A fitted model's guesses for possibly hypothetical materials

Crystal	Functional	γ_int [J/m^2]
Hf2Pd on GaSb(001)	ML-r2SCAN	0.42
interface between Ni3Sb and GaN(000-1)	ML-r2SCAN	1.47
RhAs on Si(110), with segregated Ba	ML-r2SCAN	-0.02
interface between NiGa and Ge(110)	ML-r2SCAN	0.81